Rough figures, taken from calculations and perturbed at random

approximate HSE06 run on α-Al2O3, substitutional silicon on the aluminum sublattice beside hafnium on the aluminum site finished: stabilization energy of the pair in Hf_Al(+1) + Si_Al(-1) → Hf_Al–Si_Al(0) = 1.96 eV
approximate r2SCAN run on SiC (F-43m), Ta interstitial, q = +4, 3C, unpaired electrons: 1 finished: long-range migration barrier (in all three dimensions) = 3.03 eV